# Learned estimates of DFT results for materials that may not exist (not first-principles results)

## Y3IrO6 (R-3), Cl on O's site
ML-HSE06 results
remark: further charges may be stable
acceptor level (0/-1) below Ec: 1.77 eV

## Ca1 Ga2 P2 (No. 194), germanium substituting for phosphorus
ML-r²SCAN+rVV10 with HSE06 band edges results
remark: further charges may be stable
acceptor level (0/-1) below Ec: 0.80 eV